formula  symmetry  theory  remark  result
V2H on SiGe(001)  -  ML-r2SCAN with HSE06 band edges  this method failed a lab check  hole Schottky barrier 0.4 eV
Cd₂MgSe₃  Cc  ML-HSE  -  predicted lowest direct energy gap with spin–orbit effects 2.1 eV
Fe₂Mg₅  R-3m  ML-r²SCAN  -  V/N 19 Å³ per atom
MoEu₂Ba₃O₉  P-3m1  ML-r2SCAN shifted to the HSE06 gap  -  long-wavelength birefringence 0.010
Cu2RuO6  Pbcn  ML-r²SCAN  -  best-axis ρλ 50 ×10⁻¹⁶ Ω m²
AgZrB  P-3m1  ML-r²SCAN  -  650 nm reflectance 62 %
Ru₂Ni₂W  C2/m  ML-r²SCAN  -  heat of formation with spin-orbit effects included 0.0 eV/atom
Sr₃MgB₆As₂Pd₃O₂₄  R-3  ML-r²SCAN  -  polaronic binding energy of a conduction electron 276 meV